Neural-network predictions for materials that may not exist:

Calculations on Er5GeS4 (P2/m) with ML-r2SCAN yield a shear modulus of elasticity of 59 GPa.